ML-r2SCAN+rVV10 predicts that Te2As3 in P1 has a cohesive energy per atom of 2.79 eV atom⁻¹.

ML-r2SCAN predicts that RbBiTi2O6 in P21/m has a cohesive energy per atom of 5.59 eV atom⁻¹.

ML-r2SCAN predicts that MnCr4Ga5 in P4/mmm has a cohesive energy per atom of 3.21 eV atom⁻¹.

ML-r2SCAN gives Ca2Al5Zn4Ga8Ru7 in P4/mmm a cohesive energy per atom of 4.10 eV atom⁻¹.

ML-r2SCAN gives Fe5As3Ag2 in Cmcm a cohesive energy per atom of 3.73 eV atom⁻¹.

ML-r2SCAN predicts that CuCrHfS4 in P2 has a cohesive energy per atom of 4.86 eV atom⁻¹.

ML-r2SCAN predicts that Hf5Ti6Ge2Sb6 in P1 has a cohesive energy per atom of 5.04 eV atom⁻¹.

ML-r2SCAN gives Ca3Sc15Te2S13 in Cmmm a cohesive energy per atom of 5.24 eV atom⁻¹.

ML-r2SCAN predicts that SrNbF7 in P21/m has a cohesive energy per atom of 5.37 eV atom⁻¹.

ML-r2SCAN predicts that SrAuGaSc2 in I-4m2 has a cohesive energy per atom of 3.86 eV atom⁻¹.

ML-r2SCAN predicts that Ge4Ru15AlAs45Te3 in R3 has a cohesive energy per atom of 3.95 eV atom⁻¹.

ML-r2SCAN gives CaHf2ZnCu2Sb2 in Cmm2 a cohesive energy per atom of 4.11 eV atom⁻¹.

ML-r2SCAN predicts that Th2TiN in P63/mmc has a cohesive energy per atom of 6.09 eV atom⁻¹.

ML-r2SCAN gives BaHg3As6Se18Br2 in P1 a cohesive energy per atom of 2.63 eV atom⁻¹.

ML-r2SCAN gives Pt2O3 in P-1 a cohesive energy per atom of 4.42 eV atom⁻¹.

ML-r2SCAN+rVV10 predicts that GeRh2Si2 in I-4 has a cohesive energy per atom of 5.50 eV atom⁻¹.

ML-r2SCAN gives Li3Hg4AsS8 in Cmcm a cohesive energy per atom of 2.60 eV atom⁻¹.

ML-r2SCAN predicts that AgKTeS3 in P21/c has a cohesive energy per atom of 2.95 eV atom⁻¹.

ML-r2SCAN gives Sc2GaSi2 in P4/mbm a cohesive energy per atom of 4.70 eV atom⁻¹.

ML-r2SCAN+rVV10 predicts that MgAl3InBiBr15 in P-1 has a cohesive energy per atom of 3.09 eV atom⁻¹.

ML-r2SCAN gives Nb4Rh5La5 in I-4 a cohesive energy per atom of 5.66 eV atom⁻¹.

ML-r2SCAN gives Mn2Ga3 in P4132 a cohesive energy per atom of 3.10 eV atom⁻¹.

ML-r2SCAN predicts that ScAg4Si2 in P42/mnm has a cohesive energy per atom of 3.66 eV atom⁻¹.

ML-r2SCAN predicts that Rb3Ca(CO3)(PO4) in P21/m has a cohesive energy per atom of 5.11 eV atom⁻¹.